Si12H18N4Te2 [C2/c] / ML-HSE06 / estimated bandgap 2.89 eV
Cs6Na2In4Te3As4S [P21] / ML-HSE06 / estimated bandgap 1.91 eV
Ba4Sr6CaSn2Te5Se8 [P2/m] / ML-HSE06 / estimated bandgap 1.96 eV
Na3CuMn3Sb8 [R-3m] / ML-HSE06 / estimated bandgap 0.00 eV
ordered Mg0.75Zn0.25Se0.125S0.875 [I4/mmm] / ML-HSE06 / estimated bandgap 2.03 eV
SrU2N4 [Fd-3m] / ML-HSE06 / estimated bandgap 2.45 eV
Cd2(OH)2BrCl [P3m1] / ML-HSE06 / estimated bandgap 3.10 eV
Mg4ZrN4 [Cmcm] / an ML model of an optimally tuned hybrid / estimated bandgap 2.96 eV